These calculated values have been blurred a little, so none is exact

approximate HSE06 predicts that titanium replacing a hafnium atom in monoclinic HfO2 has a ε(-1/-2) − E_V of 5.07 eV.